Rough figures, taken from calculations and perturbed at random.

For Sb-doped a-Co0.50Si0.50/Si contact sample 2 (dopant on Si site 4, layer 2, coordination: 1 Co + 4 Si), the approximate HSE06 + spin-orbit coupling shift in the Schottky barrier for electrons is about -0.4 eV.
For the shift in the Schottky barrier for electrons of P substituting for Si in plane 4 (site 1, 4 Si neighbors) at the a-Pt0.50Si0.50/Si interface, sample 3, approximate r2SCAN (Ansatz, on VASP's structure, spin orbit: False) yields -0.85 eV.
In approximate HSE06 + spin-orbit coupling, the shift in the Schottky barrier for electrons associated with Sb for Si in the film (site 1, with 4 Ti and 3 Ge as neighbours) at a contact of amorphous Ti0.62(Si,Ge)0.38 on Si0.5Ge0.5, sample 3 is 0.0 eV.
We report the approximate r2SCAN (VASP, relaxed) shift in the Schottky barrier for electrons for the Ga impurity with 2 germanium and 2 silicon neighbors in a cavity of the amorphous Ti0.50(Si,Ge)0.50 overlayer contacting the Si0.5Ge0.5 substrate (site 3 of sample 11) as about -0.04 eV.
Density functional theory with approximate HSE06 + spin-orbit coupling puts the shift in the Schottky barrier for electrons for a-Ni0.50(Si,Ge)0.50/Si0.5Ge0.5 interface model 3 with As_Ge in plane 3 (site 2, first shell of 3 Ge and 1 Si) at about -0.47 eV.
Property: shift in the Schottky barrier for electrons; system: Sb substituting for Si in plane 1 (site 1, 4 Si neighbors) at the a-Ni0.50Si0.50/Si interface, sample 3; approximate r2SCAN (Ansatz, on VASP's structure, spin orbit: False) value: -0.6 eV.
